Estimated by a model fitted to DFT

compound, method, remark, work of separation [J/m²]
hexagonal YCu5 (10-10) on an orthorhombic BaBr2 (100) substrate, ML-predicted r²SCAN+rVV10, this method failed a lab check: work of separation, 0.6
cubic Ni3Ge (111) on a cubic LaPd3 (111) substrate, ML-predicted r²SCAN+rVV10, -, 2.9
Ruddlesden-Popper Ba2ZrS4 (001) on a cubic SrO (100) substrate, ML-predicted r²SCAN+rVV10, -, 0.6
hexagonal Mg (10-11) on a tetragonal ScPO4 (100) substrate, ML-predicted r²SCAN+rVV10, this method failed a lab check: work of separation, 0.9